formula, space group, system, theory, activation barrier for hopping [eV]
Mn3Ti, "P6_3/mmc, #194", "Mn vacancy hopping, path: the easiest", ML-r2SCAN on a learned potential's paths, 0.8
SrTa3Se6, P63/mcm, "Se migration by the vacancy mechanism, path: the easiest", ML-r2SCAN on a learned potential's paths, 1.7
LaSe3, "Cmcm, #63", "La vacancy hopping, path: the easiest", ML-r2SCAN+rVV10 on a learned potential's paths, 1.9
BiNbO4, P213, "O migration by the interstitial mechanism, path: the easiest", ML-HSE06 on a learned potential's paths, 1.0
C17H16N2S, P-1, "C migration by the interstitial mechanism, charge: 2, path: the easiest", ML-HSE06 on a learned potential's paths, 0.8
ordered Ga0.75In0.25P, "P-43m, #215", "In diffusing interstitially, ion charge: 3, path: the easiest", ML-HSE06 on a learned potential's paths, 0.9
scandium monosulphide (ScS), "Fm-3m, #225", "S vacancy hopping, path: the easiest", ML-r2SCAN on a learned potential's paths, 2.2
Sr2OsO5, Pnma, "Sr migration by the interstitial mechanism, charge: 3, path: the easiest", ML-HSE06 on a learned potential's paths, 0.5